Machine-learning estimates, not calculations

crystal & theory & remark & work of separation [J m⁻²] \\
\hline
fcc Rh(111)/trigonal Ac$_2$O$_3$(0001) stack & surrogate r2SCAN+rVV10 & this method failed a lab check: work of separation & 1.9 \\
double perovskite Ca$_3$WO$_6$(010)/cubic Rb$_2$Se(110) stack & surrogate r2SCAN+rVV10 & - & 1.1 \\
C40 TaGe$_2$(10$\bar{1}$0)/monoclinic PbTi$_3$O$_7$(001) stack & surrogate r2SCAN+rVV10 & this method failed a lab check: work of separation & 1.9 \\
tetragonal InGaSb$_2$(100) [zincblende (110)]/tetragonal LuVO$_4$(100) stack & surrogate r2SCAN+rVV10 & - & 0.6 \\
R-3m Ba3As2O8(01-12) on Fm-3m LiBr(100) & surrogate r2SCAN+rVV10 & - & 0.7 \\
Pm-3m YAg(110) on Fd-3m HfMo2(111) & surrogate r2SCAN+rVV10 & - & 3.4 \\
B2 HoMg(110)/rhombohedral YOF(0001) stack & surrogate r2SCAN+rVV10 & this method failed a lab check: work of separation & 0.7 \\
hexagonal MnTe(0001)/antifluorite Be$_2$C(111) stack & surrogate r2SCAN+rVV10 & - & 0.4 \\
P-6m2 WC(10-11) on Pnnm Pd2B(101) & surrogate r2SCAN+rVV10 & - & 3.7 \\
cubic HoTl(111)/rhombohedral RbLaSe$_2$(0001) stack & surrogate r2SCAN+rVV10 & this method failed a lab check: work of separation & 0.5 \\
tetragonal AuI(001)/rhombohedral Sb$_2$Te$_2$Se(0001) stack & surrogate r2SCAN+rVV10 & - & 0.2 \\
R-3m RbLuSe2(0001) on Pm-3m SrZrO3(100) & surrogate r2SCAN+rVV10 & - & 0.4 \\
orthorhombic Nb$_2$B$_3$(010)/bcc W(100) stack & surrogate r2SCAN+rVV10 & - & 7.6 \\
tetragonal NbP(001)/CsCl-type YbPd(111) stack & surrogate r2SCAN+rVV10 & - & 3 \\
fcc Al(100)/cubic LaPt$_2$(111) stack & surrogate r2SCAN+rVV10 & - & 2.9 \\
cubic ZrIr$_3$(111)/rhombohedral CaCO$_3$(10$\bar{1}$4) stack & surrogate r2SCAN+rVV10 & this method failed a lab check: work of separation & 1.1 \\
P63/mmc Ru(0001) on I4/m Hf5Te4(110) & surrogate r2SCAN+rVV10 & - & 2.5 \\
Fm-3m SnTe(111) on Cmc21 Ag5SbS4(010) & surrogate r2SCAN+rVV10 & - & 0.4 \\
R-3m Ti5Al2C3(0001) on Fd-3m Pd13Te3(111) & surrogate r2SCAN+rVV10 & - & 4.3 \\
Pm-3m K3AuO(100) on Fm-3m Rb2TeCl6(100) & surrogate r2SCAN+rVV10 & - & 0.6 \\
Cu(001)/La$_2$SiO$_5$(100) interface & surrogate r2SCAN+rVV10 & this method failed a lab check: a work of adhesion's change between two substrates & 1.1 \\
hexagonal Hf$_2$S(10$\bar{1}$2)/fcc Au(110) stack & surrogate r2SCAN+rVV10 & - & 3.8 \\
orthorhombic SrCO$_3$(001)/rhombohedral Ba$_3$As$_2$O$_8$(0001) stack & surrogate r2SCAN+rVV10 & - & 1 \\
fcc Cu(111)/hexagonal MoSe$_2$(0001) stack & surrogate r2SCAN+rVV10 & this method failed a lab check: work of separation & 1 \\
WC-type MoP(0001)/orthorhombic ScGe(010) stack & surrogate r2SCAN+rVV10 & - & 3.5 \\
hexagonal TaB$_2$(10$\bar{1}$2)/cubic BaF$_2$(110) stack & surrogate r2SCAN+rVV10 & this method failed a lab check: work of separation & 1.1 \\
bcc W(110)/fluorite-type PrH$_2$(110) stack & surrogate r2SCAN+rVV10 & - & 2.6 \\
α-V$_2$C(010)/tetragonal CuInS$_2$(101) stack & surrogate r2SCAN+rVV10 & this method failed a lab check: work of separation & 2.7 \\
Zn(0001)/ZrO2-terminated BaZrO$_3$(001) interface & surrogate r2SCAN+rVV10 & this method failed a lab check: a work of adhesion's change between two substrates & 0.7 \\
B2 HoRh(100)/monoclinic Nb$_2$Se$_3$(10$\bar{1}$) stack & surrogate r2SCAN+rVV10 & - & 2.2 \\
P4/mmm MnAl(001) on P42/mnm SnO2(100) & surrogate r2SCAN+rVV10 & this method failed a lab check: work of separation & 3 \\
W(110)/KCl(110) interface & surrogate r2SCAN+rVV10 & this method failed a lab check: a work of adhesion's change between two substrates & 0.6 \\